1. Fe₂Li₃Na₃O₆ in P6₃/m, #176: ML-r²SCAN+U shear elastic modulus 35.6 GPa
2. amorphous Si65B27Cr8 oxynitride with 45% N: ML-r²SCAN+rVV10 (remark: a learned potential made the glass) Young's modulus 122 GPa
3. InₓGa₁₋ₓAs (x = 0.5625)/AlₓGa₁₋ₓAs (x = 0.625) interface on a (001) InP substrate: ML-HSE06+SOC (remark: this method failed a lab check) band offset VBM(In₀.₅₆₂₅Ga₀.₄₃₇₅As) − VBM(Al₀.₆₂₅Ga₀.₃₇₅As) 0.19 eV
4. 75SiO₂·20MgO·5ZrO₂ glass: ML-r2SCAN (remark: a learned potential made the glass) DC dielectric constant 5.38
5. ErSb on InP(001): ML-r2SCAN interfacial energy γ -0.06 J m-2
6. Mg(N₃)₂·6H₂O in Fmmm, #69: ML-r²SCAN+rVV10 compression modulus 29.9 GPa
7. Mg₃O₄Zn in Pmmm, #47, Al substituting for Mg (Al_{Mg}): ML-HSE06 (remark: further charges may be stable) ε(+/0) − Ev 4.94 eV
8. AgAu₃Y in P2₁/m, #11: ML-r2SCAN estimated energy gap 0.00 eV
9. S₄SnSr₂ (010) surface in P2₁/c, #14, from the bulk band edges: ML-HSE06 IP 5.82 eV
10. NaPd₅Si₂ (100) surface in I4/mmm, #139: ML-r2SCAN work function Φ 4.13 eV
11. Al₃F₁₀Rb in Fm3̄m, #225, native F interstitial (Fᵢ): ML-DD-RSH-CAM (remark: further charges may be stable) ε(0/-) − Ev 5.53 eV
12. 2L-CuCl(OH): ML-r²SCAN+rVV10 (remark: this method failed a lab check) separation work 0.449 J m-2